Output of a DFT surrogate for known or invented materials (not simulated directly)

When CaSb₄Se₇ (space group #164) is calculated with ML-r²SCAN+rVV10, the effective hole mass parallel to the ab plane is 0.37 m0.
When the (101̄1) surface plane of TiCd₁₅Sn₇O₃₁ (space group #164) is calculated with ML-r2SCAN, the directionally averaged tensile surface stress is 0.36 N/m.
We ran ML-r2SCAN on Pd₅Au₄Al₄ (space group #87) and found that its abs. cross section per particle volume (small sphere in water, 700–1350 nm) is 4.22 μm²/μm³.
When Cs₂Al₂Si₃O₁₀ (space group #43) is calculated with ML-r2SCAN, the maximum d33 over all directions is 5.5 pC/N.